Predictions of a model fitted to DFT for known or invented materials (not calculations).

AlxGa1−xAs (x = 0.0625)/ZnSe heterojunction, coherently strained to (001)-oriented GaAs by ML-HSE06+SOC (remark: this method failed a lab check) -> valence band lineup (first layer measured from the second layer) 0.88 eV